Calculated results with some random noise added

## wurtzite ZnO, nearest-neighbour pair of Sn substituting for Zn and F on the O sublattice
approximate HSE06 results
reaction energy gain for F_O(+1) + Sn_Zn(+2) → F_O–Sn_Zn(+3): -1.32 eV

## hexagonal BN, Al_B-B_N complex
approximate HSE06 results
binding energy of the neutral pair: 0.44 eV

## monoclinic ZrO2 (P21/c), vacancy on the oxygen site beside a Hf_Zr substitution
approximate HSE06 results
energy released by the reaction Hf_Zr(0) + v_O(-1) → Hf_Zr–v_O(-1): -0.34 eV

## HfSiO4 (I41/amd), complex of an Y atom occupying a Hf site and a H_i interstitial
approximate HSE06 results
binding energy at E_F = mid-gap: 0.15 eV

## HfZrO4 (Pc), lanthanum in place of one hafnium atom paired with a hydrogen atom at an interstitial site, an ordered alloy
approximate HSE06 results
binding energy when E_F lies at the conduction band's bottom: 0.42 eV

## bulk 2H-MoS2, W at a Mo site beside C substituting for S
approximate HSE06 results
binding energy for C_S(-1) + W_Mo(0) → C_S–W_Mo(-1): -0.3 eV

## wurtzite GaN (P63mc), nearest-neighbour configuration of one Ca atom in place of a host Ga atom and P substituting for N
approximate HSE06 results
remark: Ca_Ga–P_N can rearrange into a lower defect
fixed-charge binding energy for Ca_Ga(0) + P_N(0) → Ca_Ga–P_N(0): 0.32 eV

## C (Fd-3m), Al_C-O_C pair
approximate HSE06 results
complex binding energy, Al_C(0) + O_C(+1) → Al_C–O_C(+1): 4.4 eV

## rhombohedral LaAlO3 (R-3c), substitutional Mg on the Al sublattice next to Mg in place of one Al atom
approximate HSE06 results
remark: the host may rearrange around Mg_Al–Mg_Al(+1)
charge-conserving binding energy for Mg_Al(0) + Mg_Al(+1) → Mg_Al–Mg_Al(+1): 0.36 eV

## silicon, substitutional As on the Si site in the first coordination shell of O at an interstitial site
approximate HSE06 results
equilibrium binding energy at the conduction band's bottom: 0.32 eV

## alpha-quartz SiO2 (P3221), nearest-neighbour pair of Na at an interstitial site and the Ga-on-Si substitution
approximate HSE06 results
binding energy (positive if they attract) (Ga_Si(0) + Na_i(+1) → Ga_Si–Na_i(+1)): 0.58 eV

## α-Al2O3, substitutional Ga on the Al site directly beside substitutional Hf on the Al site
approximate HSE06 results
binding energy for Ga_Al(0) + Hf_Al(-1) → Ga_Al–Hf_Al(-1): 1.92 eV

## zinc-blende InP (F-43m), Mg_In substitutional defect in the first coordination shell of the Sn-on-In substitution
approximate HSE06 results
binding energy evaluated at the valence band's top: 0.42 eV

## zinc-blende GaAs (F-43m), nearest-neighbor pair of a hydrogen interstitial and zinc replacing a gallium atom
approximate HSE06 results
binding energy when E_F lies at the valence band's top: 0.56 eV

## crystalline InGaZnO4, with Ga and Zn ordered in rows, nearest-neighbour pair of one Li atom in place of a host Zn atom and Li substituting for Zn
approximate HSE06 results
binding energy (positive if they attract) (Li_Zn(-1) + Li_Zn(-1) → Li_Zn–Li_Zn(-2)): -0.44 eV

## wurtzite AlN, B on Al's site next to Li on Al's site
approximate HSE06 results
remark: the host may rearrange around B_Al–Li_Al(+2)
complex binding energy with E_F at the valence band's top: 0.3 eV

## monoclinic HfO2, Ba substituting for Hf as a nearest neighbour of C substituting for O
approximate HSE06 results
remark: the host may rearrange around Ba_Hf(0)
E_B (neutral): 4.95 eV

## CuAu-type InGaAs2, indium vacancy beside sulfur at an arsenic site, an ordered alloy
approximate HSE06 results
remark: v_In can rearrange into a lower defect
binding energy (Fermi level at the conduction band's bottom): 1.16 eV

## rutile TiO2, Mg atom occupying a Ti site paired with a missing O atom
approximate HSE06 results
remark: sensitive to the host's soft mode
E_B (neutral): 5.32 eV

## orthorhombic Si2N2O, V_N vacancy paired with a vacancy on the silicon site
approximate HSE06 results
remark: v_N–v_Si can rearrange into a lower defect; v_N can rearrange into a lower defect; a lower state of v_Si(+1) may be missing; v_Si can rearrange into a lower defect
energy released by the reaction v_N(+1) + v_Si(+1) → v_N–v_Si(+2): 1.28 eV

## β-Si3N4 (P63/m), nearest-neighbour pair of O substituting for N and Si at a site normally held by N
approximate HSE06 results
complex binding energy with E_F at mid-gap: 0.01 eV

## sphalerite-type CdTe, vacant Te site beside P in place of one Te atom
approximate HSE06 results
E_B (neutral): 1.39 eV

## 2H-WSe2, single Ta atom replacing W directly beside an empty Se lattice site
approximate HSE06 results
Fermi-level-dependent binding energy at mid-gap: 0 eV

## SiGe, ordered as zinc blende (the real alloy is random), complex of Sn on the Ge site and a V_Si vacancy
approximate HSE06 results
remark: Sn_Ge(0) can rearrange into a lower defect
fixed-charge binding energy (q = -1): 1.07 eV

## zinc-blende GaSb (F-43m), nearest-neighbour pair of a vacancy on the Ga sublattice and Be on the Ga sublattice
approximate HSE06 results
binding energy (positive if they attract) (Be_Ga(-1) + v_Ga(-2) → Be_Ga–v_Ga(-3)): -0.32 eV

## germanium, N_Ge-F_i complex
approximate HSE06 results
neutral complex dissociation energy: 1.9 eV

## zinc-blende BAs, Be-on-B substitution in the first coordination shell of Si at a site normally held by As
approximate HSE06 results
binding energy with the Fermi level at the valence band's top: 0 eV

## bixbyite In2O3, 1NN complex of the Ti-on-In substitution with a single Hf atom replacing In
approximate HSE06 results
neutral binding energy: -0.38 eV

## hexagonal La2O3, first-neighbour pair formed by the V_O defect and the Si_La substitutional defect
approximate HSE06 results
remark: a level of v_O(-1) may be missing
pair binding energy at total charge -2: 0.51 eV

## 4H-SiC, one Mg atom in place of a host Si atom with the N-on-C substitution as its nearest neighbour
approximate HSE06 results
binding energy, neutral complex from neutral partners: 4.23 eV

## tetragonal SrTiO3, F_O-V_Sr complex
approximate HSE06 results
remark: sensitive to the host's soft mode; the perfect host can distort, which the reference lacks
Fermi-level-dependent binding energy at the conduction band's bottom: 0.19 eV

## zinc-blende GaP (F-43m), V_Ga-H_i complex
approximate HSE06 results
remark: v_Ga can rearrange into a lower defect
complex binding energy, v_Ga(-1) + H_i(+1) → v_Ga–H_i(0): 1.98 eV